# Values estimated by a neural network for materials that may not exist (not calculations)

ML-DFT-r2SCAN gives the (110) surface of CaNb2O(P4O13)(P2O7) in C2/m (from the bulk band edges) an ionisation energy of 9.75 eV.
ML-DFT-r2SCAN gives a (311) slab of CaGeSiO$_5$ in C2/c (from the bulk band edges) an ionisation energy of 7.78 eV.
ML-r2SCAN+rVV10 predicts that a (112) slab of UAgCsTe$_3$ in Cmcm (from the bulk band edges) has an ionisation energy of 4.50 eV.
ML-DFT-r2SCAN gives the (100) surface of Zn2AlP5 in I-4 (from the bulk band edges) an ionisation energy of 5.46 eV.